Machine-learning estimates, not calculations

Within ML-r2SCAN+rVV10, Mg$_{2}$PN$_{3}$(100) on top of CdSnAs$_{2}$(110) is found to have an ideal work of separation of 0.58 J/m^2. Within ML-r2SCAN+rVV10, Fd-3m LiGa(111) on F-43m AlP(110) (remark: this method failed a lab check: work of separation) is found to have an ideal work of separation of 0.88 J/m^2. AgCuS(100) on top of KYS$_{2}$(0001) was studied in ML-r2SCAN+rVV10, where its ideal work of separation equals 0.58 J/m^2. Within ML-r2SCAN+rVV10, Fe(110) on a Ti-terminated Ti$_{2}$SC(0001) substrate (remark: this method has passed no lab check, and failed one on pairs that react) is found to have an ideal work of separation of 4.56 J/m^2. Within ML-r2SCAN+rVV10, β-Co(100) on top of LaSF(001) (remark: this method failed a lab check: work of separation) is found to have an ideal work of separation of 1.91 J/m^2. LiGa(110) on top of CaO$_{2}$H$_{2}$(0001) was studied in ML-r2SCAN+rVV10 (remark: this method failed a lab check: work of separation), where its ideal work of separation equals 0.56 J/m^2. PdCoO$_{2}$(0001) on top of Ba$_{4}$As$_{2}$O(001) was studied in ML-r2SCAN+rVV10 (remark: this method failed a lab check: work of separation), where its ideal work of separation equals 2.26 J/m^2. Within ML-r2SCAN+rVV10, YSF(0001) on top of CaSO$_{4}$(100) is found to have an ideal work of separation of 0.67 J/m^2.